These calculated values have been blurred a little, so none is exact.

Applied to diffusion of interstitial Fe in β-silicon nitride (No. 176, q=0, unpaired electrons: 2), approximate DFT (r2SCAN) gives the [0 0 1] migration barrier as about 0.43 eV.
Next is diffusion of interstitial H in zinc-blende ZnS (No. 216, q=-1), where approximate DFT (r2SCAN) puts the energy barrier for three-dimensional migration at about 0.9 eV.
With exchange and correlation described by approximate hybrid DFT (HSE06), the energy barrier for three-dimensional migration for Mn migration by the interstitial mechanism in GaSb (F-43m, zinc-blende, charge +1, unpaired electrons: 4) is 0.32 eV.
The approximate hybrid DFT (HSE06) value of the energy barrier for three-dimensional migration for diffusion of interstitial F in corundum alumina (No. 167, q=-1) is about 2.62 eV.
